Q: What does ML-DFT-r2SCAN give for the (100) surface of La3Ru4Ge4 (I-43m)?
A: The energy of nitrogen adsorption with the regularized-restored SCAN (r²SCAN) functional is -1.40 eV.

Q: What does ML-DFT-r2SCAN give for a (110)-oriented surface of La3CBi (Pm-3m, no. 221)?
A: The workfunction is 2.38 eV.

Task: estimate the ML-r2SCAN+rVV10 result for Ga2RbAlCl8 (P-3m1, no. 164).
Answer: CBM effective mass 0.68 m_e

Task: estimate the ML-DFT-r2SCAN result for Nb2MgSr3O9 (C2/m, no. 12) (at 300 K).
Answer: monoisotopic lattice thermal conductivity 2.81 W/(m K)

Task: estimate the ML-HSE06 with spin–orbit coupling result for an In0.1875Ga0.8125As0.25Sb0.75/AlGaSb (Al fraction 0.3125) heterostructure on a (001) GaSb substrate (remark: this method failed a lab check).
Answer: CBO (Al0.3125Ga0.6875Sb relative to In0.1875Ga0.8125As0.25Sb0.75) 0.60 eV

Q: What does ML-r2SCAN+rVV10 with HSE06 band edges give for the Cu(100)/1L-TiS3 contact (remark: this method failed a lab check)?
A: The n-type Schottky barrier height is 0.20 eV.

Q: What does ML-DFT-r2SCAN give for Cs6RbPu9Tl2O36 (Amm2)?
A: The heat of formation is -2.33 eV/atom.

Task: estimate the ML-DFT-r2SCAN result for MgF2 (Cmce, no. 64) (remark: without LO-TO splitting).
Answer: top zone-centre optical mode 552 1/cm

Task: estimate the ML-r2SCAN+rVV10 result for hexagonal La(0001) deposited on cubic Bi2Sn2O7(110) (remark: this method failed a lab check).
Answer: work of separation per unit area 4.14 J/m²

Task: estimate the ML-r2SCAN+rVV10 with HSE06 band edges result for R-3m TlBiTe2(0001) on R-3m Ca2PI(0001), fit 2.
Answer: VBO (TlBiTe2 relative to Ca2PI) 1.05 eV

Q: What does ML-DFT-HSE06 give for MgTlRbTe3 (P2_1/c, no. 14)?
A: The estimated E_gap is 1.41 eV.

Task: estimate the ML-r2SCAN with hybrid band edges result for a-Ta0.7Zr0.3O2.35/Si (remark: a learned potential made the glass; this method failed a lab check).
Answer: CBO (Ta0.7Zr0.3O2.35 relative to Si) 0.74 eV

Q: What does ML-r2SCAN+rVV10 give for double-layer ZrSiTe4 (remark: this method failed a lab check)?
A: The separation energy per unit area is 0.338 J/m².

Q: What does ML-r2SCAN+rVV10 with HSE06 band edges give for cubic RbBr(110) on top of rhombohedral CdCN2(01-12)?
A: The VBO (RbBr relative to CdCN2) is -1.37 eV.

Q: What does ML-DFT-HSE06 give for CaGeIrO6 (P-31c, no. 163)?
A: The electronic dielectric constant is 5.39.

Task: estimate the ML-DFT-r2SCAN result for Sc5CaSe6 (C2/m, no. 12).
Answer: G 43.7 GPa